Crystal; Symmetry; Method; ħω_p [eV]
monoclinic AgNi3Zn8Al16Mg2; #8; ML-r²SCAN; 4.59
Ba2Sc3O6; C2/m; ML-r2SCAN+rVV10; 2.18
monoclinic Y2ZnSiAl; #11; ML-r²SCAN; 2.80
orthorhombic In3PtSr; #62; ML-r²SCAN; 3.68
orthorhombic ReLu2B6; #44; ML-r²SCAN; 2.79
rhombohedral Ru4MnV3; #166; ML-r²SCAN; 3.12
tetragonal Ir2CeP2; #139; ML-r²SCAN; 2.30
Ca2Sc4Sb7P2Au; R3; ML-r²SCAN; 3.51
trigonal La3MgSi7NiAu12; #150; ML-r²SCAN; 3.08
PdCd2In; P63/mmc; ML-r²SCAN; 6.28
tetragonal AlGaAu2Ca; #119; ML-r²SCAN; 6.32
orthorhombic Mo4TaHf; #65; ML-r²SCAN; 6.06
triclinic Mg2Y13; #2; ML-r²SCAN; 1.33
FeAgAl2; Pmmn; ML-r²SCAN; 3.35
ScHfCo2Zn2; I-42d; ML-r²SCAN; 2.69
monoclinic SnSc2La2GeO; #12; ML-r²SCAN; 1.75
tetragonal Fe14Ge8W9C; #123; ML-r²SCAN; 2.20
orthorhombic BaGe4Ag2Cu; #25; ML-r²SCAN; 4.50
hexagonal AlNi6Ta; #194; ML-r²SCAN; 2.01
trigonal HgCu; #156; ML-r²SCAN; 7.73
monoclinic ZnIrY; #12; ML-r²SCAN; 3.73
rhombohedral Pt2Ti3C2; #166; ML-r²SCAN; 3.72
monoclinic AlPd8Ge2; #12; ML-r²SCAN; 4.75
rhombohedral Ti3CuSe6; #148; ML-r²SCAN; 2.29